* In0.0625Al0.9375P–In0.125Al0.75Ga0.125P0.8125Sb0.1875 heterointerface on GaAs(001): ML-HSE06 with spin–orbit coupling (remark: this method failed a lab check) electron barrier from the first layer into the second 0.25 eV
* In0.0625Al0.4375Ga0.5N–Cd0.1875Zn0.8125O heterointerface on GaN(10−10): ML-HSE06 with spin–orbit coupling (remark: this method failed a lab check) electron barrier from the first layer into the second -1.02 eV
* In0.6875Ga0.3125As0.5P0.5–Si0.40625Ge0.59375 heterointerface on Ge(110): ML-HSE06 with spin–orbit coupling (remark: this method failed a lab check) electron barrier from the first layer into the second 0.10 eV
* In0.5625Ga0.4375As0.0625P0.9375–In0.5Al0.5P heterointerface on AlAs0.5P0.5(001): ML-HSE06 with spin–orbit coupling (remark: this method failed a lab check) electron barrier from the first layer into the second -0.04 eV
* GaAs0.4375Sb0.5625–In0.8125Al0.1875As0.875Sb0.125 heterointerface on In0.25Al0.75As(001): ML-HSE06 with spin–orbit coupling (remark: this method failed a lab check) electron barrier from the first layer into the second -0.49 eV
* Al0.3125Ga0.6875N–In0.1875Al0.8125N heterointerface on GaN(10−10): ML-HSE06 with spin–orbit coupling (remark: this method failed a lab check) electron barrier from the first layer into the second -0.07 eV
* AlSb/Hg0.625Mg0.375Se0.75Te0.25 on InAs(001): ML-HSE06 with spin–orbit coupling (remark: this method failed a lab check) electron barrier from the first layer into the second -1.34 eV
* Ge0.96875Sn0.03125–In0.125Al0.125Ga0.75P heterointerface on Ge(001): ML-HSE06 with spin–orbit coupling (remark: this method failed a lab check) electron barrier from the first layer into the second 0.07 eV
* GaAs0.1875Sb0.8125/In0.4375Al0.375Ga0.1875As on AlAs0.4375Sb0.5625(001): ML-HSE06 with spin–orbit coupling (remark: this method failed a lab check) electron barrier from the first layer into the second -0.29 eV
* InP0.9375Sb0.0625–Hg0.5Zn0.5Se heterointerface on InP(110): ML-HSE06 with spin–orbit coupling (remark: this method failed a lab check) electron barrier from the first layer into the second -0.54 eV
* AlAs0.8125P0.1875–AlP heterointerface on InP(001): ML-HSE06 with spin–orbit coupling (remark: this method failed a lab check) electron barrier from the first layer into the second -0.26 eV
* Si0.9375Ge0.0625–In0.0625Al0.3125Ga0.625P heterointerface on GaAs(110): ML-HSE06 with spin–orbit coupling (remark: this method failed a lab check) electron barrier from the first layer into the second 0.48 eV
* Al0.625Ga0.375Sb–In0.8125Al0.1875As0.875P0.125 heterointerface on GaAs0.375Sb0.625(001): ML-HSE06 with spin–orbit coupling (remark: this method failed a lab check) electron barrier from the first layer into the second -0.86 eV
* ZnSe–In0.9375Ga0.0625As0.625P0.375 heterointerface on GaSb(001): ML-HSE06 with spin–orbit coupling (remark: this method failed a lab check) electron barrier from the first layer into the second -0.51 eV
* In0.25Ga0.75As/In0.25Al0.75As on In0.1875Al0.8125As(001): ML-HSE06 with spin–orbit coupling (remark: this method failed a lab check) electron barrier from the first layer into the second 0.64 eV
* AlAs/AlAs0.25P0.75 on GaP(001): ML-HSE06 with spin–orbit coupling (remark: this method failed a lab check) electron barrier from the first layer into the second -0.09 eV